Machine-learning estimates, not calculations

Compound, Theory, Remark, Result
PtF4(010) (Fdd2) grown on KF(100) (Fm-3m), ML-predicted r2SCAN+rVV10, -, ideal work of separation (W_sep) 0.3 J m-2
Y5Si3(0001) (P63/mcm) grown on TiB2(10-11) (P6/mmm), ML-predicted r2SCAN+rVV10, -, ideal work of separation (W_sep) 2.95 J m-2
Al(100) (Fm-3m) grown on Cu2CdGeTe4(001) (I-42m), ML-predicted r2SCAN+rVV10, this method failed a lab check: work of separation, ideal work of separation (W_sep) 0.99 J m-2
HoHg(110) (Pm-3m) grown on AgAlSe2(101) (I-42d), ML-predicted r2SCAN+rVV10, this method failed a lab check: work of separation, ideal work of separation (W_sep) 1.68 J m-2
BaTiF6(11-20) (R-3m) grown on LaCuOSe(102) (P4/nmm), ML-predicted r2SCAN+rVV10, -, ideal work of separation (W_sep) 0.65 J m-2
Ni3Ge(110) (Pm-3m) grown on CaI2(0001) (P-3m1), ML-predicted r2SCAN+rVV10, this method failed a lab check: work of separation, ideal work of separation (W_sep) 0.6 J m-2
Pt(001) on a BaWO4(101) (scheelite structure) substrate, ML-predicted r2SCAN+rVV10, this method failed a lab check: a work of adhesion's change between two substrates, separation work 0.71 J m-2
ZrSi(111) (Cmcm) grown on Zr3AlN(021) (Cmcm), ML-predicted r2SCAN+rVV10, -, ideal work of separation (W_sep) 3.14 J m-2
Pnnm Ti2Se(100) on Fm-3m TbN(100), ML-predicted r2SCAN+rVV10, this method failed a lab check: work of separation, ideal work of separation (W_sep) 2.43 J m-2
Cu2GeTe3(101) (Imm2) grown on ZnS(111)A (F-43m), ML-predicted r2SCAN+rVV10, this method failed a lab check: work of separation, ideal work of separation (W_sep) 0.69 J m-2
I4/mcm Co2B(101) on Fm-3m NaCl(100), ML-predicted r2SCAN+rVV10, this method failed a lab check: work of separation, ideal work of separation (W_sep) 0.8 J m-2
P4/nmm BaHCl(001) on F-43m ZnTe(100), ML-predicted r2SCAN+rVV10, -, ideal work of separation (W_sep) 0.44 J m-2
TiGe2(111) (Fddd) grown on Ge3N4(10-10) (P31c), ML-predicted r2SCAN+rVV10, this method failed a lab check: work of separation, ideal work of separation (W_sep) 2.74 J m-2
P4/mbm Mo3B2(201) on Pm-3m NbO(110), ML-predicted r2SCAN+rVV10, -, ideal work of separation (W_sep) 3.36 J m-2
Ru5Si3(010) (Pbam) grown on ZrGe(001) (Pnma), ML-predicted r2SCAN+rVV10, -, ideal work of separation (W_sep) 3.32 J m-2
I4/mcm TiSb2(112) on P63/mmc Ti3Al(10-10), ML-predicted r2SCAN+rVV10, -, ideal work of separation (W_sep) 3.24 J m-2
BN(0001) (P63/mmc) grown on CaCN2(11-20) (R-3m), ML-predicted r2SCAN+rVV10, -, ideal work of separation (W_sep) 0.37 J m-2
CuTe(001) (Pmmn) grown on PdTe2(0001) (P-3m1), ML-predicted r2SCAN+rVV10, -, ideal work of separation (W_sep) 0.35 J m-2
P4/mmm TiAl(101) on I41/amd MoB(001), ML-predicted r2SCAN+rVV10, -, ideal work of separation (W_sep) 4.34 J m-2
I4/mmm Gd2BiO2(101) on I41md NbP(001), ML-predicted r2SCAN+rVV10, -, ideal work of separation (W_sep) 2.4 J m-2
Zr(0001) on a Ta2B(101) (CuAl2 structure) substrate, ML-predicted r2SCAN+rVV10, "this method has passed no lab check, and failed one on pairs that react", separation work 4.46 J m-2
LiZn(100) (Fd-3m) grown on SrTiO3(100) (Pm-3m), ML-predicted r2SCAN+rVV10, this method failed a lab check: work of separation, ideal work of separation (W_sep) 1.56 J m-2
V3Sb(111) (Pm-3n) grown on LaPb3(100) (Pm-3m), ML-predicted r2SCAN+rVV10, -, ideal work of separation (W_sep) 2.19 J m-2
Fd-3m YNi2(100) on P-4m2 AlGaAs2(001) [zincblende (100)], ML-predicted r2SCAN+rVV10, this method failed a lab check: work of separation, ideal work of separation (W_sep) 2.43 J m-2